Calculated results with some random noise added

formula & system & theory & binding energy of the complex (positive = bound) for F$_{\mathrm{O}}^{+}$ + Vac$_{\mathrm{O}}^{2+}$ → (F$_{\mathrm{O}}$–Vac$_{\mathrm{O}}$)$^{3+}$ [eV] \\
\hline
monoclinic HfO$_2$ & F-vacancy pair (F$_{\mathrm{O}}$–Vac$_{\mathrm{O}}$) & approximate HSE & -0.76 \\